formula; symmetry; case; theory; remark; result
Al2SbAs(1 1 1) slab; Pmn21, #31; -; an ML model of the study of adsorption in HSE06 (starting from r²SCAN's structures); -; adsorption energy of S by HSE06 -0.55 eV
Na2ThMoO6; Cmc21, #36; -; ML-HSE06; -; predicted band gap 4.53 eV
Au2GeV2Se4; P3m1; (11-20) surface; ML-r²SCAN; -; work function 4.89 eV
Cu7Zn2Al2; Imm2; -; ML-r²SCAN; -; shear modulus 48.6 GPa
PbZr0.5Hf0.5O3/AgNbO3 on KTa0.5Nb0.5O3(001); -; -; an ML model of a dielectric-dependent hybrid+SOC; this method failed a lab check; hole barrier from the first layer into the second 0.02 eV
non-crystalline Ge27S40Se33; -; -; ML-r²SCAN+D3; a learned potential made the glass; formation energy -0.18 eV/atom
BeH2; Pnma, #62; -; ML-r²SCAN; -; static dielectric constant 6.19
Pb2CeWO6; P-1; -; ML-r²SCAN+U; -; mean electron effective mass 1.38 electron masses
VTe2–MoSSe monolayer (Se side down) interface; -; -; ML-r²SCAN+rVV10; -; unrelaxed work of separation 0.30 J/m²
Pm-3m YPd3(110) on Pnma Ir2Si(100); -; -; ML-r²SCAN+rVV10; this method failed a lab check; work of separation 4.22 J/m²
Li8CoO6; P63cm, #185; temperature: 300 K; ML-r²SCAN+U; -; isotopically pure lattice thermal conductivity 6.8 W/(m K)
ScTaO4; Pnc2, #30; interstitial hydrogen atom (H_i); ML-DD-RSH-CAM; further charges may be stable; transition level above valence band (0/-1) 5.81 eV
Ta6RhAu; I41; (310) surface; ML-r²SCAN; -; work function 4.23 eV
film of crystalline NiPt on a-SiO2; -; -; ML-r²SCAN; "a learned potential made the glass; this method failed a lab check"; effective work function 5.03 eV
Mg5Sc3In5Sn2Au5; R3m, #160; -; ML-r²SCAN; -; formation energy -0.55 eV per atom
Ti5Ge3 on Si(111), with segregated La; -; -; ML-r²SCAN; -; interface energy 0.42 J/m²
α-Tb2S3; -; hydrogen-for-sulfur substitution (H_S); ML-r²SCAN with HSE06 band edges; "further charges may be stable; 4f levels left out"; transition level above valence band (+1/0) 1.19 eV
NbH2/Si(110) stack, with segregated Se; -; -; ML-r²SCAN with HSE06 band edges; this method failed a lab check; electron barrier 0.25 eV
TaSn2/GaAs(100) stack; -; -; ML-r²SCAN with HSE06 band edges; this method failed a lab check; electron barrier 0.77 eV
Y3RuNb12O36; P1, #1; -; ML-r²SCAN; -; shear modulus 65 GPa
Mg4Mo3Se12; Pnma, #62; -; ML-r²SCAN+U; -; bulk modulus 38.5 GPa
Zn(0001)–PtTe2 monolayer interface; -; -; ML-r²SCAN+rVV10; -; unrelaxed work of separation 0.58 J/m²
ErNi2ScO5; P21/c, #14; -; ML-r²SCAN, quasi-harmonic to first order; -; mean linear thermal expansion at 300 K by r2SCAN 8.7 10⁻⁶/K
ZnMgSe (75% Zn)/InAlSb (25% In) on InAs(001); -; -; ML-HSE06+SOC; this method failed a lab check; hole barrier from the first layer into the second -1.33 eV